# Output of a DFT surrogate (not simulated directly)

[ML-r2SCAN+rVV10 with HSE06 band edges] cubic SrTiO₃ (100) covered by tetragonal LaOBr (001): valence offset (film less substrate) = -1.44 eV
[ML-r2SCAN+rVV10 with HSE06 band edges] orthorhombic PbBr₂ (001) covered by cubic BN (100), coincidence cell 2: valence offset (film less substrate) = 0.79 eV
[ML-r2SCAN+rVV10 with HSE06 band edges] cubic CaSe (100) covered by tetragonal CdZnTe₂ (100) [zincblende (110)]: valence offset (film less substrate) = 0.59 eV
[ML-r2SCAN+rVV10 with HSE06 band edges] tetragonal AgGaS₂ (101) covered by cubic SrTiO₃ (100): valence offset (film less substrate) = -1.68 eV
[ML-r2SCAN+rVV10 with HSE06 band edges] orthorhombic SrBi₂Ta₂O₉ (110) covered by cubic PbSe (110): valence offset (film less substrate) = 2.74 eV
[ML-r2SCAN+rVV10 with HSE06 band edges] tetragonal ThCl₄ (101) covered by cubic KCl (110): valence offset (film less substrate) = 0.18 eV
[ML-r2SCAN+rVV10 with HSE06 band edges] Pm-3m CsCl(110) on P63/mmc InSe(0001): valence offset (film less substrate) = -1.08 eV
[ML-r2SCAN+rVV10 with HSE06 band edges] Fm-3m SrSe(100) on Pna21 MgSiN2(100): valence offset (film less substrate) = 0.78 eV
[ML-r2SCAN+rVV10 with HSE06 band edges] Fm-3m NaBr(100) on P42/nmc ZrO2(001): valence offset (film less substrate) = 1.46 eV
[ML-r2SCAN+rVV10 with HSE06 band edges] cubic SrO (100) covered by tetragonal AuBr (001): valence offset (film less substrate) = -0.44 eV
[ML-r2SCAN+rVV10 with HSE06 band edges] hexagonal AlN (101̄0) covered by cubic Mg₂Sn (111): valence offset (film less substrate) = 3.23 eV
[ML-r2SCAN+rVV10 with HSE06 band edges] orthorhombic MoO₃ (100) covered by cubic TiPtGe (100): valence offset (film less substrate) = 2.61 eV
[ML-r2SCAN+rVV10 with HSE06 band edges] cubic ZnTe (100) covered by cubic TlBr (110), coincidence cell 2: valence offset (film less substrate) = -1.36 eV
[ML-r2SCAN+rVV10 with HSE06 band edges] tetragonal SrS₂ (112) covered by cubic ZnTe (110): valence offset (film less substrate) = 0.23 eV
[ML-r2SCAN+rVV10 with HSE06 band edges] tetragonal ZnSb₂O₆ (100) covered by trigonal ThCu₂P₂ (101̄1): valence offset (film less substrate) = 3.15 eV
[ML-r2SCAN+rVV10 with HSE06 band edges] orthorhombic SrGd₂O₄ (001) covered by orthorhombic Cu₃PSe₄ (010) (remark: 4f levels left out): valence offset (film less substrate) = 1.85 eV